Machine-learning estimates, not calculations

Crystal & Space group & System & Theory & Remark & Result \\
\hline
NiSi & Pnma & vacancy-mediated O diffusion, orthorhombic, on Si's site, paired with a vacancy of Si & surrogate r2SCAN & - & migration barrier 1.8 eV \\
c-Si & - & substitutional Bi on the Si sublattice paired with interstitial Na & ML-HSE06 & - & binding energy when E_F lies at the conduction band's bottom 0.18 eV \\
β-SiC & - & nearest-neighbor pair of a F atom at an interstitial site and an Al_Si substitution & surrogate HSE06 & shallow levels aren't counted & transition level above valence band (0/-2) 1.48 eV \\
rutile SnO2 & P42/mnm & P on O's site next to Zr on Sn's site & ML-predicted HSE06 & shallow levels aren't counted & +3/+1 thermodynamic level below the CBM 1.18 eV \\